Neural-network predictions for possibly hypothetical materials (not first-principles results)

Zr2GeO6 in P21/c was studied in ML-r2SCAN meta-GGA, where its predicted minimum direct band gap with spin-orbit coupling equals 4.63 eV.

Within ML-HSE06 hybrid DFT, Sr4Nb2O9 in P2_1/c is found to have a predicted minimum direct band gap with spin-orbit coupling of 4.80 eV.

Within ML-r2SCAN meta-GGA, PS2F in Cc is found to have a predicted minimum direct band gap with spin-orbit coupling of 2.80 eV.

Within ML-HSE06 hybrid DFT, In3AsS3 in P2_12_12_1 is found to have a predicted minimum direct band gap with spin-orbit coupling of 1.51 eV.

Within ML-r2SCAN meta-GGA, Ba6SnTa4O18 in R-3m is found to have a predicted minimum direct band gap with spin-orbit coupling of 4.26 eV.

LiGe3TeSe2S in Pmn2_1 was studied in ML-GW (G0W0 from r2SCAN), where its predicted minimum direct band gap with spin-orbit coupling equals 1.27 eV.

Within ML-HSE06 hybrid DFT, SrZr2Te2PbO12 in P2_1/c is found to have a predicted minimum direct band gap with spin-orbit coupling of 4.26 eV.

V3H6KN9O in P2_1/c was studied in ML-HSE06 hybrid DFT, where its predicted minimum direct band gap with spin-orbit coupling equals 2.35 eV.

Within ML-r2SCAN+U, AlCoTeS6 in P312 is found to have a predicted minimum direct band gap with spin-orbit coupling of 1.04 eV.

Within ML-HSE06 hybrid DFT, Zr2As2S7 in Imm2 is found to have a predicted minimum direct band gap with spin-orbit coupling of 1.84 eV.

Within ML-r2SCAN+rVV10, ordered Cs0.6Rb0.4I0.6Br0.4 in Pmc2_1 is found to have a predicted minimum direct band gap with spin-orbit coupling of 4.17 eV.

SbAuSe3O12 in R-3c was studied in ML-r2SCAN meta-GGA, where its predicted minimum direct band gap with spin-orbit coupling equals 0.95 eV.